Surrogate-model predictions

Q: What does ML-predicted HSE06 give for the O interstitial directly beside the Cr interstitial in monoclinic HfO2 (remark: shallow levels aren't counted)?
A: The (+1/0) level measured from the valence band maximum is 2.56 eV.

Task: estimate the surrogate HSE06 result for a complex of Cu on the In site and a V_P vacancy in zinc-blende InP (remark: shallow levels aren't counted).
Answer: (+1/-1) level measured from the valence band maximum 0.75 eV

Q: What does ML-predicted r2SCAN give for the interstitial Be atom [+2] in zircon, ZrSiO4?
A: The rate-limiting migration barrier is 0.35 eV.

Q: What does ML-predicted r2SCAN give for the Ru_C–V_C complex, q = +1 in SiC in P63mc (4H)?
A: The migration barrier is 4.86 eV.